A fitted model's guesses (not first-principles results).

Calculations on triclinic KNa3Pt4As4S8 (space group #1) with ML-r2SCAN yield a bulk modulus of 31.4 GPa.
With ML-r2SCAN, we obtain for hexagonal Li2MgPt3 (space group #191) a bulk modulus of 119 GPa.
With ML-r2SCAN+rVV10, we obtain for triclinic O18H20Au2N8 (space group #2) a bulk modulus of 21.8 GPa.
Calculations on Rb2MgCl4 (space group I4/mmm) with ML-r2SCAN+rVV10 yield a bulk modulus of 25.4 GPa.